Estimated by a model fitted to DFT

Formula & Space group & System & Method & Result \\
\hline
alpha-quartz SiO₂ & P3₂21 & Zr atom occupying a Si lattice site adjacent to a Sc atom occupying a Si lattice site (Zr_Si–Sc_Si) & ML-estimated HSE06 & E_bind (Sc_Si⁻ + Zr_Si⁰ -> (Sc_Si-Zr_Si)⁻, isolated defects minus complex) -0.18 eV \\
Si₂N₂O & Cmc2₁ & Cl atom occupying an O lattice site adjacent to a Ba atom occupying a Si lattice site (Cl_O–Ba_Si) & ML-predicted HSE06 & E_bind (Ba_Si²⁻ + Cl_O⁻ -> (Ba_Si-Cl_O)³⁻, isolated defects minus complex) -0.08 eV \\
corundum (Al₂O₃) & - & Co in an interstitial position adjacent to a Zn atom occupying an Al lattice site (Coᵢ–Zn_Al) & surrogate HSE06 & E_bind (neutral pair from neutral constituents, isolated defects minus complex) 6.45 eV \\
4H-SiC & P63mc & As on Si's site next to Ga on C's site & ML-HSE06 & E_bind (neutral pair from neutral constituents, isolated defects minus complex) 3.04 eV \\
hexagonal La₂O₃ & P-3m1 & Zn atom occupying a La lattice site adjacent to a N atom occupying an O lattice site (Zn_La–N_O) & ML-HSE06 & E_bind (N_O⁵⁺ + Zn_La⁻ -> (N_O-Zn_La)⁴⁺, isolated defects minus complex) 2.54 eV \\
beta-Si₃N₄ & P6₃/m & Ta atom occupying a Si lattice site adjacent to a Sn atom occupying a Si lattice site (Ta_Si–Sn_Si) & ML-estimated HSE06 & E_bind (Sn_Si²⁻ + Ta_Si⁰ -> (Sn_Si-Ta_Si)²⁻, isolated defects minus complex) 0.9 eV \\
β-Ga2O3 & C2/m & Se on O's site next to interstitial Co & surrogate HSE06 & E_bind (Fermi level at the host's own trapped hole's level, isolated defects minus complex) -1.91 eV \\
HfO₂ & Pca2₁ & Ni in an interstitial position adjacent to a Mo atom occupying a Hf lattice site (Niᵢ–Mo_Hf) & estimated HSE06 & E_bind (Mo_Hf⁻ + Niᵢ⁰ -> (Mo_Hf-Niᵢ)⁻, isolated defects minus complex) 0.72 eV \\
InGaZnO4 & P2/m & K on Zn's site next to a vacancy of Ga, an ordered alloy & estimated HSE06 & E_bind (neutral pair from neutral constituents, isolated defects minus complex) 2.06 eV \\
wurtzite ZnO & P63mc & La on Zn's site next to interstitial N & ML-HSE06 & E_bind (La_Zn⁺ + Nᵢ⁺ -> (La_Zn-Nᵢ)²⁺, isolated defects minus complex) -0.46 eV \\
zinc-blende GaP & - & H in an interstitial position adjacent to an Y atom occupying a Ga lattice site (Hᵢ–Y_Ga) & ML-predicted HSE06 & E_bind (Y_Ga⁰ + Hᵢ⁻ -> (Y_Ga-Hᵢ)⁻, isolated defects minus complex) 0.37 eV \\
wurtzite BeO & P63mc & Nb on Be's site next to Y on Be's site & ML-estimated HSE06 & E_bind (Nb_Be⁻ + Y_Be⁺ -> (Nb_Be-Y_Be)⁰, isolated defects minus complex) 1.59 eV \\
cuprite Cu₂O & - & Li in an interstitial position adjacent to a Cl atom occupying an O lattice site (Liᵢ–Cl_O) & estimated HSE06 & E_bind (Cl_O⁻ + Liᵢ⁺ -> (Cl_O-Liᵢ)⁰, isolated defects minus complex) 0.75 eV \\
rhombohedral LaAlO3 & R-3c & Ag on La's site next to Ta on La's site & surrogate HSE06 & E_bind (EF = Ev + Eg/2, isolated defects minus complex) 0.85 eV \\
cubic Y₂O₃ & Ia-3 & native O interstitial adjacent to Na in an interstitial position (Oᵢ–Naᵢ) & ML-estimated HSE06 & E_bind (neutral pair from neutral constituents, isolated defects minus complex) 3.41 eV \\
zinc-blende SiGe & F-43m & N in an interstitial position adjacent to a P atom occupying a Ge lattice site (Nᵢ–P_Ge), ordered mixed crystal & estimated HSE06 & E_bind (EF = Ev + Eg/2, isolated defects minus complex) 0.89 eV \\
zinc-blende GaAs & F-43m & interstitial Cu next to interstitial N & ML-HSE06 & E_bind (p-type limit, EF = Ev, isolated defects minus complex) 0.23 eV \\
diamond-cubic Ge & Fd-3m & Mg on Ge's site next to Sb on Ge's site & ML-estimated HSE06 & E_bind (Mg_Ge²⁻ + Sb_Ge⁺ -> (Mg_Ge-Sb_Ge)⁻, isolated defects minus complex) 0.81 eV \\
hexagonal BN & - & native N interstitial adjacent to a Sc atom occupying a B lattice site (Nᵢ–Sc_B) & ML-HSE06 & E_bind (Sc_B⁰ + Nᵢ⁺ -> (Sc_B-Nᵢ)⁺, isolated defects minus complex) 1.17 eV \\
HfZrO4 & Pc & Fe on Hf's site next to Ti on Hf's site, an ordered alloy & surrogate HSE06 & E_bind (Fe_Hf⁺ + Ti_Hf⁺ -> (Fe_Hf-Ti_Hf)²⁺, isolated defects minus complex) 0.06 eV \\
fluorite CaF₂ & - & Cl in an interstitial position adjacent to a Br atom occupying a F lattice site (Clᵢ–Br_F) & surrogate HSE06 & E_bind (Br_F⁰ + Clᵢ⁻ -> (Br_F-Clᵢ)⁻, isolated defects minus complex) 0.7 eV \\
CuAu-type InGaAs₂ & - & Zr atom occupying a Ga lattice site adjacent to a Cl atom occupying an As lattice site (Zr_Ga–Cl_As), ordered mixed crystal & ML-estimated HSE06 & E_bind (Cl_As²⁺ + Zr_Ga⁺ -> (Cl_As-Zr_Ga)³⁺, isolated defects minus complex) -0.43 eV \\
diamond (C) & - & vanadium on a lattice site adjacent to Be on a lattice site & estimated HSE06 & E_bind (neutral pair from neutral constituents, isolated defects minus complex) 4.73 eV \\
zinc-blende ZnS & F-43m & P on S's site next to interstitial Ni & surrogate HSE06 & E_bind (P_S⁻ + Niᵢ⁰ -> (P_S-Niᵢ)⁻, isolated defects minus complex) 0.33 eV \\